Surrogate-model predictions for possibly hypothetical materials (not simulated directly)

1. Co(0001) in contact with PbWO4(001): ML-r2SCAN+rVV10 (remark: this method failed a lab check) W_sep 0.88 J m⁻²
2. Pt2Ga3 in P-3m1: ML-r²SCAN (remark: without LO-TO splitting) highest optical phonon frequency at Γ 214 cm-1
3. Mo3Al2N(221) surface in P4_132: ML-r2SCAN+rVV10 surface formation energy 2.44 J m⁻²
4. junction between In0.1875Al0.1875Ga0.625As0.5Sb0.5 and InxGa1−xAs (x = 0.875), pseudomorphic on GaSb(001): ML-HSE06+SOC (remark: this method failed a lab check) conduction band offset (In0.875Ga0.125As relative to In0.1875Al0.1875Ga0.625As0.5Sb0.5) -0.60 eV
5. amorphous Ga–Ta–O (30.6 at.% Ga, 6.7 at.% Ta and 62.7 at.% O): ML-HSE (remark: a learned potential made the glass) estimated Eg including tail states 4.46 eV
6. Sr3CaNb16O44 in I2_12_12_1: ML-HSE optical permittivity ε_opt 4.73
7. two-layer PbBi2Te2S2 slab: ML-r2SCAN+rVV10 (remark: this method failed a lab check) work of separation W_sep 0.291 J m⁻²
8. junction between Al0.625Ga0.375As0.9375Sb0.0625 and Zn0.1875Cd0.25Mg0.5625S0.4375Se0.1875Te0.375, pseudomorphic on Ge(110): ML-HSE06+SOC (remark: this method failed a lab check) valence band offset (Al0.625Ga0.375As0.9375Sb0.0625 relative to Zn0.1875Cd0.25Mg0.5625S0.4375Se0.1875Te0.375) 0.57 eV
9. Ti5V8Ge2C2N6 in P-1: ML-r2SCAN, quasi-harmonic to first order r²SCAN orientation-averaged coefficient of linear thermal expansion at 300 K 7.3 ppm/K
10. O5PdGa2 in Pbam: ML-r2SCAN+rVV10 compression modulus 184 GPa
11. Y8Si4BiSbPd8 in C2/m, neutral Bi vacancy (V(Bi)), Bi-rich conditions: ML-r²SCAN defect formation enthalpy ΔHf 2.75 eV
12. crystalline TiHfC2 gate on a-ZrO2, with 7 O/nm² at the interface: ML-r²SCAN (remark: a learned potential made the glass) rigid work of separation 3.40 J m⁻²